Machine-learning estimates, not calculations

## KN3(001) (I4/mcm) on a CuPN2(101) (I-42d) substrate
ML-estimated r²SCAN+rVV10 results
work of separation per unit area: 0.67 J m⁻²